| Crystal | Space group | Functional | Universal anisotropy index |
|---|---|---|---|
| MgGeAsP | Cm | ML-r2SCAN | 0.87 |
| Zr2Mn3Ir | R-3m | ML-r2SCAN | 0.121 |
| VZn2Ni6Mo2 | P1 | ML-r2SCAN | 0.92 |
| YPt6Ge | P4/mmm | ML-r2SCAN | 0.45 |
| Y2IrB6 | Pbam | ML-r2SCAN | 0.102 |
| NbNi4Al2 | I4/mcm | ML-r2SCAN | 1.67 |
| Y9Mn8Si4Rh6 | I4/mmm | ML-r2SCAN | 0.158 |
| C10H12La2O16 | P21/c | ML-r2SCAN+rVV10 | 1.84 |